{"compound": "NaSc2Te6", "space_group": "P-31m", "method": "ML-r²SCAN+rVV10", "formation energy [eV/atom]": -0.94}